Values estimated by a neural network for real and hypothetical materials.

Compound & Space group & Functional & Bulk modulus [GPa] \\
\hline
MnCo2Ni9 & P4/mmm & ML-r²SCAN & 208 \\